Rough figures, taken from calculations and perturbed at random

According to approximate HSE06, the O vacancy paired with the O vacancy in polar orthorhombic HfO2 has a stabilization energy of the pair in v_O(0) + v_O(+1) → v_O–v_O(+1) of -0.07 eV.
According to approximate HSE06, Zn on Al's site next to Zn on Al's site in w-AlN has a binding energy in the neutral charge state of -0.06 eV.
At the approximate HSE06 level, one P atom in place of a host Si atom next to La occupying one Hf site in hafnon, HfSiO4 shows a binding energy (positive if they attract) (between neutral defects) of 6.65 eV.
At the approximate HSE06 level, Sr on Hf's site next to Y on Zr's site in Hf0.5Zr0.5O2 in hafnia's polar orthorhombic form, with Hf and Zr in alternate (001) planes shows a binding energy (positive if they attract) (Sr_Hf(0) + Y_Zr(-1) → Sr_Hf–Y_Zr(-1)) of 0.24 eV.
According to approximate HSE06, Zn occupying one Ga site next to substitutional Li on the Ga site in wurtzite GaN (remark: the host may rearrange around Li_Ga–Zn_Ga(+1); a lower state of Li_Ga–Zn_Ga(+1) may be missing) has a binding energy evaluated at the valence band's top of 1.57 eV.
According to approximate HSE06, a nearest-neighbor pair of a missing As atom and Be in place of one Ga atom in zinc-blende GaAs (remark: v_As can rearrange into a lower defect) has a binding energy in the neutral charge state of 1.51 eV.
At the approximate HSE06 level, substitutional nitrogen on the oxygen sublattice next to a vacancy on the oxygen site in hexagonal La2O3 (remark: a level of N_O–v_O may be missing) shows an energy gain upon N_O(-1) + v_O(+2) → N_O–v_O(+1) of 0.78 eV.
According to approximate HSE06, Si substituting for Sb next to a single Ga vacancy in GaSb-I (remark: Si_Sb–v_Ga can rearrange into a lower defect) has a fixed-charge binding energy (q = -2) of -0.11 eV.
At the approximate HSE06 level, the 1NN complex of the F-on-O substitution with substitutional Sn on the Si site in α-quartz SiO2 (remark: the host may rearrange around F_O–Sn_Si(-1)) shows a Fermi-level-dependent binding energy at the conduction band's bottom of 1.41 eV.
At the approximate HSE06 level, the S_C-H_i complex in diamond shows a binding energy for S_C(+1) + H_i(0) → S_C–H_i(+1) of 2.78 eV.
According to approximate HSE06, an extra O atom between lattice sites paired with O at an interstitial site at nearest-neighbour distance in monoclinic ZrO2 [P21/c] has a binding energy for O_i(0) + O_i(+2) → O_i–O_i(+2) of 0.38 eV.
At the approximate HSE06 level, O substituting for C in the first coordination shell of O substituting for C in 3C-SiC shows an association energy for O_C(+1) + O_C(+1) → O_C–O_C(+2) of 0.86 eV.
At the approximate HSE06 level, interstitial H next to interstitial H in wurtzite ZnO [P63mc] shows a pair binding energy at total charge +2 of -0.3 eV.
According to approximate HSE06, substitutional Al on the Ge site and Al substituting for Ge on neighbouring sites in diamond-cubic Ge [Fd-3m] has a defect-pair binding energy for Al_Ge(-1) + Al_Ge(-1) + h⁺ → Al_Ge–Al_Ge(-1) of -0.38 eV.
At the approximate HSE06 level, B on Mg's site next to Sc on Mg's site in MgO [Fm-3m] shows a binding energy for B_Mg(+1) + Sc_Mg(+1) → B_Mg–Sc_Mg(+2) of -0.07 eV.
At the approximate HSE06 level, N replacing an O atom beside C replacing a N atom in sinoite (Si2N2O) shows a binding energy (attraction positive) for C_N(0) + N_O(+1) → C_N–N_O(+1) of 0.75 eV.